Estimates from a network trained on simulations:

MgCl2(0001) [P-3m1]/ScNiBi(110) [F-43m] heterostructure
functional: ML-r²SCAN+rVV10 with HSE06 band edges
band offset VBM(MgCl2) − VBM(ScNiBi): -5.7 eV

BaCO3(001) [Pnma]/Cu2ZnGeSe4(001) [I-42m] heterostructure
functional: ML-r²SCAN+rVV10 with HSE06 band edges
band offset VBM(BaCO3) − VBM(Cu2ZnGeSe4): -2.3 eV

I4/mmm Rb2HgO2(001) on Fd-3m Si(110), fit 3
functional: ML-r²SCAN+rVV10 with HSE06 band edges
band offset VBM(Rb2HgO2) − VBM(Si): -0.2 eV

SiC(110) [F-43m]/Si3N4(10-10) [P6_3/m] heterostructure
functional: ML-r²SCAN+rVV10 with HSE06 band edges
band offset VBM(SiC) − VBM(Si3N4): 0.7 eV

PrCuS2(001) [P2_1/c]/SrZrO3(001) [Pnma] heterostructure
functional: ML-r²SCAN+rVV10 with HSE06 band edges
remark: 4f levels left out
band offset VBM(PrCuS2) − VBM(SrZrO3): 2.7 eV

NiO(100) [Fm-3m]/AgYTe2(001) [P-42_1m] heterostructure
functional: ML-r²SCAN+rVV10 with HSE06 band edges
band offset VBM(NiO) − VBM(AgYTe2): -1.3 eV

RuSe2(100) [Pa-3]/Bi2Se3(0001) [R-3m] heterostructure
functional: ML-r²SCAN+rVV10 with HSE06 band edges
band offset VBM(RuSe2) − VBM(Bi2Se3): 0.0 eV

As2Te3(001) [C2/m]/Ba3SiO5(001) [I4/mcm] heterostructure
functional: ML-r²SCAN+rVV10 with HSE06 band edges
band offset VBM(As2Te3) − VBM(Ba3SiO5): 0.8 eV